{"formula": "Mg3Ti12FeRu18", "sg": "P63/mmc", "xc": "ML-r²SCAN", "atomic volume [Å³/atom]": 14.5}